Within ML-r²SCAN with hybrid band edges, 4H-SiC with an amorphous Be$_{0.9}$Zr$_{0.1}$O$_{1.1}$ overlayer (remark: a learned potential made the glass; this method failed a lab check) is found to have a conduction band offset (Be$_{0.9}$Zr$_{0.1}$O$_{1.1}$ relative to 4H-SiC) of 1.67 eV.
1L-WS$_2$ with an amorphous Ba$_{0.9}$La$_{0.1}$O$_{1.05}$ overlayer was studied in ML-r²SCAN with hybrid band edges (remark: a learned potential made the glass; this method failed a lab check), where its conduction band offset (Ba$_{0.9}$La$_{0.1}$O$_{1.05}$ relative to WS$_2$) equals 2.55 eV.
amorphous TaO2 on GaN was studied in ML-r²SCAN with hybrid band edges (remark: a learned potential made the glass; this method failed a lab check), where its conduction band offset (TaO$_2$ relative to GaN) equals 1.23 eV.
4H-SiC with an amorphous Ba$_{0.8}$Ti$_{0.2}$O$_{1.2}$ overlayer was studied in ML-r²SCAN with hybrid band edges (remark: a learned potential made the glass; this method failed a lab check), where its conduction band offset (Ba$_{0.8}$Ti$_{0.2}$O$_{1.2}$ relative to 4H-SiC) equals -0.12 eV.
Within ML-r²SCAN with hybrid band edges, 1L-MoTe$_2$ with an amorphous Hf$_{0.8}$Al$_{0.2}$O$_{1.38}$N$_{0.35}$ overlayer (remark: a learned potential made the glass; this method failed a lab check) is found to have a conduction band offset (Hf$_{0.8}$Al$_{0.2}$O$_{1.38}$N$_{0.35}$ relative to MoTe$_2$) of 1.55 eV.
Within ML-r²SCAN with hybrid band edges, SiGe with an amorphous Hf$_2$Y$_2$O$_7$ overlayer (remark: a learned potential made the glass; this method failed a lab check) is found to have a conduction band offset (Hf$_2$Y$_2$O$_7$ relative to SiGe) of 2.11 eV.
Within ML-r²SCAN with hybrid band edges, 1L-WSe$_2$ with an amorphous CaPbO$_3$ overlayer (remark: a learned potential made the glass; this method failed a lab check) is found to have a conduction band offset (CaPbO$_3$ relative to WSe$_2$) of 1.11 eV.
GaN with an amorphous Pr$_{0.9}$La$_{0.1}$O$_{1.5}$ overlayer was studied in ML-r²SCAN with hybrid band edges (remark: a learned potential made the glass; this method failed a lab check; 4f levels left out), where its conduction band offset (Pr$_{0.9}$La$_{0.1}$O$_{1.5}$ relative to GaN) equals 1.42 eV.
1L-MoS$_2$ with an amorphous Y$_{0.9}$Nb$_{0.1}$O$_{1.6}$ overlayer was studied in ML-r²SCAN with hybrid band edges (remark: a learned potential made the glass; this method failed a lab check), where its conduction band offset (Y$_{0.9}$Nb$_{0.1}$O$_{1.6}$ relative to MoS$_2$) equals 3.26 eV.
Within ML-r²SCAN with hybrid band edges, InGaAs$_2$ with an amorphous La$_{0.6}$Sc$_{0.4}$O$_{1.5}$ overlayer (remark: a learned potential made the glass; this method failed a lab check) is found to have a conduction band offset (La$_{0.6}$Sc$_{0.4}$O$_{1.5}$ relative to InGaAs$_2$) of 2.80 eV.
1L-WS$_2$ with an amorphous Er$_2$Ra$_2$O$_5$ overlayer was studied in ML-r²SCAN with hybrid band edges (remark: a learned potential made the glass; this method failed a lab check; 4f levels left out), where its conduction band offset (Er$_2$Ra$_2$O$_5$ relative to WS$_2$) equals 2.78 eV.
Within ML-r²SCAN with hybrid band edges, GaN with an amorphous Lu$_{0.5}$Ti$_{0.5}$O$_{1.07}$N$_{0.46}$ overlayer (remark: a learned potential made the glass; this method failed a lab check) is found to have a conduction band offset (Lu$_{0.5}$Ti$_{0.5}$O$_{1.07}$N$_{0.46}$ relative to GaN) of 0.55 eV.